All results below come from a machine-learned surrogate that estimates what the named method would give; none is a calculation or measurement. Some random noise has been added.

Property: neutral-interstitial binding energy; system: the O interstitial attached to the BeV cluster in Si (Fd-3m); estimated HSE06 value: 2.7 eV.
The estimated r2SCAN prediction for the relaxed film-substrate work of separation of Ag(001) bonded to Sr-ended SrHfO3(010) (orthorhombic perovskite structure) with an amount of C equivalent to 0.22 ML in between (remark: not checked against measurements) is 0.1 J/m2.
The estimated HSE06 value of the neutral-pair binding energy for crystalline InGaZnO4, with Ga and Zn ordered in rows containing Re on the In sublattice and a vacant O site as nearest neighbours is -0.5 eV.
What does estimated HSE06 give for the pairing energy (isolated neutral defects minus neutral pair, positive if bound) of a defect pair in Ge (Fd-3m) with a single Sb atom replacing Ge next to Cu at an interstitial site? 0.3 eV.
If you need the pairing energy (isolated neutral defects minus neutral pair, positive if bound) for a single Ag interstitial adjacent to a single Zr atom replacing Ge in SiGe, ordered as zinc blende (the real alloy is random), estimated HSE06 gives about 2.4 eV.
The estimated HSE06 prediction for the neutral-state binding energy of a defect pair in SiO2 with a single Pt interstitial next to Ge occupying one Si site is 1.2 eV.
Density functional theory with estimated r2SCAN+rVV10 puts the relaxed film-substrate work of separation for MnP-type NiSi(210) covered first with 1.1e15 S atoms per square centimetre and then with Bi(0001) (remark: this method has passed no lab check, and failed one on pairs that react) at 0.69 J/m².
The binding energy (energy released when two neutral defects form a neutral pair) that estimated HSE06 assigns to H on the P sublattice adjacent to interstitial H in InP is 2.0 eV.
